Compound, Space group, Theory, Thin-film piezo coefficient e31f (max.) [C/m²]
Hg2Zn2Te3S, C2, ML-r²SCAN+rVV10 and PBEsol+U, 0.206